- Ba4 Cu5 Nd2 O18 Pt6 in P-4n2: ML-DFT-HSE06 (remark: 4f levels left out) predicted band gap 1.32 eV
- C23H14O in P-1: ML-DFT-HSE06 predicted band gap 2.55 eV